Machine-learning estimates, not calculations

1. FeCo (110) [Pm-3m] on top of Ba₂ZnSb₂ (010) [Ibam]: estimated r²SCAN+rVV10 (remark: this method failed a lab check: work of separation) ideal work of separation 1.45 J/m^2
2. P-4m2 Ga2AsP(112) [zincblende (110)] on Pnma Sb2S3(100): estimated r²SCAN+rVV10 ideal work of separation 0.34 J/m^2
3. Ho (0001) [P6₃/mmc] on top of YSi (001) [Cmcm]: estimated r²SCAN+rVV10 ideal work of separation 2.3 J/m^2
4. P-3m1 Hf2N2S(01-11) on Pnnm CaCl2(100): estimated r²SCAN+rVV10 ideal work of separation 0.47 J/m^2